- wurtzite-derived Zn2PN3(100)/orthorhombic InGaN2(100) [wurtzite (11-20)] junction: ML-r2SCAN+rVV10 (remark: this method failed a lab check) work of separation W_sep 2.72 J/m2
- tetragonal PrOBr(001)/β-ZrMo2O8(11-1) junction: ML-r2SCAN+rVV10 (remark: this method failed a lab check) work of separation W_sep 0.36 J/m2
- Fm-3m YH2(110) on Fd-3m Si(111): ML-r2SCAN+rVV10 (remark: this method failed a lab check) work of separation W_sep 2.12 J/m2
- Fm-3m LiI(100) on I-42d CuInSe2(110): ML-r2SCAN+rVV10 (remark: this method failed a lab check) work of separation W_sep 0.35 J/m2
- F-43m InP(110) on I4/mmm Sr2ZnN2(001): ML-r2SCAN+rVV10 (remark: this method failed a lab check) work of separation W_sep 0.71 J/m2
- I41/amd Sn(100) on Fddd BaAu2P4(111), fit 3: ML-r2SCAN+rVV10 (remark: this method failed a lab check) work of separation W_sep 1.03 J/m2
- cubic Cs2SnCl6(111)/orthorhombic RuSb2(010) junction: ML-r2SCAN+rVV10 (remark: this method failed a lab check) work of separation W_sep 0.20 J/m2
- monoclinic HfSe3(10-1)/cubic Si(110) junction, lattice match 2: ML-r2SCAN+rVV10 (remark: this method failed a lab check) work of separation W_sep 1.24 J/m2
- cubic Mg2Sn(111)/cubic NbC(100) junction: ML-r2SCAN+rVV10 (remark: this method failed a lab check) work of separation W_sep 1.06 J/m2
- I-42d CuAlS2(110) on R3c LiNbO3(11-20): ML-r2SCAN+rVV10 (remark: this method failed a lab check) work of separation W_sep 1.28 J/m2
- rutile RuO2(110)/orthorhombic Y3Ge4(001) junction: ML-r2SCAN+rVV10 (remark: this method failed a lab check) work of separation W_sep 3.44 J/m2
- Fm-3m ZrO2(110) on P6/mmm TaB2(10-12): ML-r2SCAN+rVV10 (remark: this method failed a lab check) work of separation W_sep 2.72 J/m2